## SrAs2 in P2_1/c, #14
ML-r²SCAN results
G-modulus: 22 GPa

## ZnHfTeO6 in P312
ML-r²SCAN results
G-modulus: 51 GPa

## RuScB4 in Pbam, #55
ML-r²SCAN results
G-modulus: 184 GPa

## Si2Te2Se in C2/m, #12
ML-r2SCAN+rVV10 results
G-modulus: 8 GPa